1. iron-yttrium-silicon-boron amorphous alloy (54 at.% Fe, 26 at.% Y, 12 at.% Si and 8 at.% B): ML-r2SCAN (remark: a learned potential made the glass; the modulus is about 15% above a fully relaxed glass's) modulus of elasticity 87 GPa
2. amorphous Pt74B20P6: ML-r2SCAN (remark: a learned potential made the glass; the modulus is about 15% above a fully relaxed glass's) modulus of elasticity 106 GPa
3. amorphous Ca27Al26B26Hf21 oxide: ML-r2SCAN+rVV10 (remark: a learned potential made the glass) modulus of elasticity 93 GPa
4. a-Zr20.3Y6.9Hf6.2Ti1O65.5: ML-r2SCAN+rVV10 (remark: a learned potential made the glass) modulus of elasticity 136 GPa
5. a-Zn16.1Ta12.5Sn8.1O63.4: ML-r2SCAN+rVV10 (remark: a learned potential made the glass) modulus of elasticity 103 GPa
6. a-Ti20.1Al15.8O64: ML-r2SCAN+rVV10 (remark: a learned potential made the glass) modulus of elasticity 141 GPa
7. a-Hf13.1In12.8Zr9.6O64.5: ML-r2SCAN+rVV10 (remark: a learned potential made the glass) modulus of elasticity 127 GPa
8. a-Al29.9Ti6.1Zr2.3O61.7: ML-r2SCAN+rVV10 (remark: a learned potential made the glass) modulus of elasticity 155 GPa
9. amorphous magnesium-boron-hydrogen (70 at.% Mg, 14 at.% B and 16 at.% H, ρ = 2.346 g/cm³): ML-r2SCAN+rVV10 (remark: a learned potential made the glass) modulus of elasticity 66 GPa
10. a-P21.7Zr5.9Ge2.1O70.3: ML-r2SCAN+rVV10 (remark: a learned potential made the glass) modulus of elasticity 60 GPa
11. a-Sn18.5In11.6Sc6.2O63.7: ML-r2SCAN+rVV10 (remark: a learned potential made the glass) modulus of elasticity 123 GPa
12. amorphous B26Co44N20H10 at 3.049 g/cm³: ML-r2SCAN+rVV10 (remark: a learned potential made the glass) modulus of elasticity 397 GPa
13. a-Al15.7Ba12.2Si10.8La6.3O31.4N23.6: ML-r2SCAN+rVV10 (remark: a learned potential made the glass) modulus of elasticity 85 GPa
14. a-La22.8Hf14.9Ti3.7O32.2N26.3: ML-r2SCAN+rVV10 (remark: a learned potential made the glass) modulus of elasticity 96 GPa
15. iron-titanium-tin-silicon amorphous alloy (44 at.% Fe, 34 at.% Ti, 12 at.% Sn and 10 at.% Si): ML-r2SCAN (remark: a learned potential made the glass; the modulus is about 15% above a fully relaxed glass's) modulus of elasticity 116 GPa
16. a-Al18.2Nb15.5O66.2: ML-r2SCAN+rVV10 (remark: a learned potential made the glass) modulus of elasticity 107 GPa
17. amorphous La59Nb37Ni4 oxide: ML-r2SCAN+rVV10 (remark: a learned potential made the glass) modulus of elasticity 79 GPa
18. copper-hafnium amorphous alloy (66 at.% Cu and 34 at.% Hf): ML-r2SCAN (remark: a learned potential made the glass; the modulus is about 15% above a fully relaxed glass's) modulus of elasticity 96 GPa
19. amorphous La89Sn11 oxide: ML-r2SCAN+rVV10 (remark: a learned potential made the glass) modulus of elasticity 80 GPa
20. a-La18.6Zr12Si5.8O63.6: ML-r2SCAN+rVV10 (remark: a learned potential made the glass) modulus of elasticity 93 GPa
21. a-Al27.7B6.2Zr5.1O61: ML-r2SCAN+rVV10 (remark: a learned potential made the glass) modulus of elasticity 140 GPa
22. amorphous Y53Hf27Ta20 oxide: ML-r2SCAN+rVV10 (remark: a learned potential made the glass) modulus of elasticity 121 GPa
23. amorphous germanium-silicon-tellurium-selenium (10 at.% Ge, 16 at.% Si, 38 at.% Te and 36 at.% Se): ML-r2SCAN+rVV10 (remark: a learned potential made the glass) modulus of elasticity 15 GPa
24. a-Si0.539N0.461:H (11 at.% H, ρ = 2.957 g/cm³): ML-r2SCAN+rVV10 (remark: a learned potential made the glass) modulus of elasticity 221 GPa